Machine-learning estimates, not calculations

According to ML-estimated r²SCAN+rVV10, monoclinic Zn3Mo2O9 (001) with an orthorhombic YF3 (101) overlayer has an interfacial work of separation of 0.85 J m-2.

According to ML-estimated r²SCAN+rVV10, cubic YbHg (111) with a cubic VTc (111) overlayer has an interfacial work of separation of 2.68 J m-2.

At the ML-estimated r²SCAN+rVV10 level, Imma BaPbO3(001) on Pm-3m BaZrO3(110) shows an interfacial work of separation of 2.94 J m-2.

According to ML-estimated r²SCAN+rVV10, cubic CdTe (110) with a tetragonal Ag2BaGeS4 (001) overlayer has an interfacial work of separation of 0.4 J m-2.

At the ML-estimated r²SCAN+rVV10 level, tetragonal SrWO4 (001) with a tetragonal Pt2Si (112) overlayer (remark: this method failed a lab check: work of separation) shows an interfacial work of separation of 0.49 J m-2.

At the ML-estimated r²SCAN+rVV10 level, cubic RbBr (110) with a cubic YPtSb (110) overlayer shows an interfacial work of separation of 0.82 J m-2.

At the ML-estimated r²SCAN+rVV10 level, cubic HfRu (110) with a cubic TbHg (111) overlayer shows an interfacial work of separation of 3.01 J m-2.

According to ML-estimated r²SCAN+rVV10, cubic YPt2 (100) with a rhombohedral LaCuO3 (01-12) overlayer has an interfacial work of separation of 5.35 J m-2.

At the ML-estimated r²SCAN+rVV10 level, P63/mmc Ti(0001) on C2/c PrNbO4(22-1) (remark: this method failed a lab check: work of separation) shows an interfacial work of separation of 2.61 J m-2.

At the ML-estimated r²SCAN+rVV10 level, orthorhombic InGaN2 (100) [wurtzite (11-20)] with a tetragonal PbTiO3 (100) overlayer shows an interfacial work of separation of 2.68 J m-2.

According to ML-estimated r²SCAN+rVV10, cubic MgSe2 (100) with a cubic ThP (100) overlayer (remark: this method failed a lab check: work of separation) has an interfacial work of separation of 1.13 J m-2.

According to ML-estimated r²SCAN+rVV10, rhombohedral LaCuO3 (01-12) with a hexagonal ZrNi3 (10-10) overlayer has an interfacial work of separation of 5.52 J m-2.